Properties predicted by machine learning for materials that may not exist (not calculations):

Calculations on (SiO2)0.837(Li2O)0.163 glass with ML-r²SCAN+rVV10 (remark: a learned potential made the glass) yield a ΔE_form of -2.88 eV atom⁻¹.